Machine-learning estimates, not calculations

Q: What does surrogate r2SCAN+rVV10 give for P63/mmc Tc(10-11) on P4/mmm CoPt(100)?
A: The W_sep is 5.24 J m-2.

Task: estimate the surrogate r2SCAN+rVV10 result for the trigonal Ho2O2Se (0001)/cubic BP (110) interface.
Answer: W_sep 0.94 J m-2

Q: What does surrogate r2SCAN+rVV10 give for the hexagonal Nb3S4 (11-20)/cubic Ni3Si (100) interface?
A: The W_sep is 2.38 J m-2.

Q: What does surrogate r2SCAN+rVV10 give for the TiO2 (112) [I41/amd]/rhombohedral LaAlO3 (01-12) interface?
A: The W_sep is 1.96 J m-2.

Q: What does surrogate r2SCAN+rVV10 give for the tetragonal TaAs (101)/orthorhombic CrB (010) interface?
A: The W_sep is 4.07 J m-2.

Task: estimate the surrogate r2SCAN+rVV10 result for the cubic ErSb (100)/cubic ZrW2 (100) interface.
Answer: W_sep 2.57 J m-2

Q: What does surrogate r2SCAN+rVV10 give for the cubic NbC (100)/cubic MgAu (111) interface?
A: The W_sep is 1.54 J m-2.

Q: What does surrogate r2SCAN+rVV10 give for the hexagonal Co (10-10)/orthorhombic Zr2Se (110) interface?
A: The W_sep is 3.82 J m-2.

Q: What does surrogate r2SCAN+rVV10 give for R-3c NaNO3(10-14) on R-3c InF3(10-14)?
A: The W_sep is 1.03 J m-2.

Task: estimate the surrogate r2SCAN+rVV10 result for the tetragonal Sr2Nb5O9 (001)/hexagonal MoP (0001) interface.
Answer: W_sep 2.72 J m-2

Task: estimate the surrogate r2SCAN+rVV10 result for Pm-3m BaSnO3(110) on P4/nmm BiOBr(001).
Answer: W_sep 0.38 J m-2

Q: What does surrogate r2SCAN+rVV10 give for the cubic Ca (100)/trigonal MgO2H2 (0001) interface (remark: this method failed a lab check: work of separation)?
A: The W_sep is 0.41 J m-2.

Task: estimate the surrogate r2SCAN+rVV10 result for the tetragonal AlGaAs2 (001) [zincblende (100)]/cubic BaO (100) interface.
Answer: W_sep 1.21 J m-2

Task: estimate the surrogate r2SCAN+rVV10 result for the cubic LuN (100)/orthorhombic Y3TaO7 (010) interface.
Answer: W_sep 0.76 J m-2

Task: estimate the surrogate r2SCAN+rVV10 result for the cubic Bi2Sn2O7 (110)/cubic KHgF3 (110) interface.
Answer: W_sep 1.1 J m-2

Task: estimate the surrogate r2SCAN+rVV10 result for the hexagonal NiAs (10-10)/hexagonal Co (10-11) interface.
Answer: W_sep 2.64 J m-2

Q: What does surrogate r2SCAN+rVV10 give for the cubic LaSb (100)/tetragonal MnF2 (100) interface (remark: this method failed a lab check: work of separation)?
A: The W_sep is 0.86 J m-2.

Q: What does surrogate r2SCAN+rVV10 give for R-3 ZnPtF6(01-12) on R3m MoS2(0001)?
A: The W_sep is 0.22 J m-2.

Q: What does surrogate r2SCAN+rVV10 give for the hexagonal Ti3SiC2 (0001)/cubic YbPd (111) interface?
A: The W_sep is 3.96 J m-2.

Task: estimate the surrogate r2SCAN+rVV10 result for the hexagonal Ti (0001)/hexagonal Tm (0001) interface.
Answer: W_sep 3.21 J m-2

Task: estimate the surrogate r2SCAN+rVV10 result for the tetragonal YB4 (100)/cubic AlAs (111)B interface (remark: this method failed a lab check: work of separation).
Answer: W_sep 2.13 J m-2

Task: estimate the surrogate r2SCAN+rVV10 result for P42/mnm MgH2(100) on P4/nmm BaHfN2(001).
Answer: W_sep 0.59 J m-2

Task: estimate the surrogate r2SCAN+rVV10 result for the cubic Au (111)/hexagonal NbAu2 (10-10) interface.
Answer: W_sep 3.9 J m-2

Task: estimate the surrogate r2SCAN+rVV10 result for the hexagonal Mg (0001)/cubic VH2 (111) interface.
Answer: W_sep 1.61 J m-2

Q: What does surrogate r2SCAN+rVV10 give for Pm-3m ErMg(111) on P63/mmc VP(10-10)?
A: The W_sep is 2.8 J m-2.

Task: estimate the surrogate r2SCAN+rVV10 result for La(111) on ZrO2(111) (baddeleyite structure) (remark: this method failed a lab check: a work of adhesion's change between two substrates).
Answer: W_sep 1.6 J m-2

Q: What does surrogate r2SCAN+rVV10 give for the cubic HfN (100)/orthorhombic Na2PtO2 (010) interface (remark: this method failed a lab check: work of separation)?
A: The W_sep is 1.9 J m-2.

Task: estimate the surrogate r2SCAN+rVV10 result for the tetragonal WSi2 (110)/trigonal AgScSe2 (10-12) interface (remark: this method failed a lab check: work of separation).
Answer: W_sep 1.55 J m-2

Task: estimate the surrogate r2SCAN+rVV10 result for the C-terminated W2C (110) (ζ-Fe2N structure)–Pd (001) interface (remark: this method has passed no lab check, and failed one on pairs that react).
Answer: W_sep 3.62 J m-2

Q: What does surrogate r2SCAN+rVV10 give for the orthorhombic DyCl3 (021)/orthorhombic V2MoO8 (010) interface?
A: The W_sep is 0.3 J m-2.

Q: What does surrogate r2SCAN+rVV10 give for the cubic Pt (100)/tetragonal TaNi2 (110) interface?
A: The W_sep is 5.38 J m-2.

Q: What does surrogate r2SCAN+rVV10 give for the cubic Nb (110)/cubic Yb (100) interface?
A: The W_sep is 2.19 J m-2.